Task: estimate the ML-r²SCAN+rVV10 result for La6Zn9Ga2As10P12 (No. 5).
Answer: estimated band gap 0.42 eV

Task: estimate the ML-DFT (r2SCAN) result for a (101) slab of BaAl2Sn2 intermetallic (No. 139).
Answer: work function 2.99 eV

Task: estimate the ML-r²SCAN+rVV10 result for C18H12Br2N2O4 (No. 2).
Answer: hole mass 6.3 m_e

Task: estimate the ML-DFT (r2SCAN) result for a dilute Ta solute in Ti (P63/mmc).
Answer: heat of solution from its element 0.33 eV

Task: estimate the ML-DFT (r2SCAN) result for TiNb3V8B8C4 (Cmmm).
Answer: plasma frequency 3.28 eV

Q: What does ML-r²SCAN+rVV10 give for LiCdSBr (No. 156)?
A: The hole mass is 1.52 m_e.

Q: What does ML-DFT (r2SCAN) give for amorphous SiO2/HfO2 with an oxide layer of 50% Al and 50% Mo (remark: a learned potential made the glass; this method failed a lab check; the HfO2 is largely crystalline)?
A: The threshold shift is 0.028 V.

Task: estimate the ML-DFT (r2SCAN) result for BaSr2Mg6 intermetallic (No. 1).
Answer: bulk modulus 22.9 GPa

Task: estimate the ML-hybrid DFT (HSE06) result for a vacancy on the sulfur sublattice in Cu3NbSe2S2 (No. 35) (remark: further charges may be stable).
Answer: transition level above valence band (+1/0) 0.93 eV

Q: What does ML-r²SCAN+rVV10 with HSE06 band edges give for a CuScO2(11-20)/Li2AgSb(100) heterostructure?
A: The valence offset (film less substrate) is -2.83 eV.

Task: estimate the ML-r²SCAN with HSE06 band edges result for a vacancy on the zinc sublattice in Zn6Mo3O8(TeO3)4 (No. 15) (remark: further charges may be stable).
Answer: transition level above valence band (0/-1) 0.95 eV

Q: What does ML-DFT (r2SCAN) give for a neutral O vacancy in Li2BaZrO4 (P-4m2) (O-rich)?
A: The defect formation energy is 6.56 eV.

Task: estimate the ML-r²SCAN with HSE06 band edges result for hydrogen in an interstitial position in PbTeO4 (No. 57) (in the growth that favours it most) (remark: further charges may be stable).
Answer: formation energy with Fermi level in mid gap 0.17 eV

Q: What does ML-r²SCAN+rVV10 give for amorphous Al58Si33Zr9 oxide (remark: a learned potential made the glass)?
A: The formation energy is -3.15 eV/atom.

Task: estimate the ML-r²SCAN+rVV10 with HSE06 band edges result for 1L ZrS2/HfN(100) (remark: this method failed a lab check).
Answer: electron barrier 0.32 eV

Q: What does ML-DFT (r2SCAN) give for BaIr2Zn9 (P6/mmm) (remark: without LO-TO splitting)?
A: The top optical phonon is 249 cm⁻¹.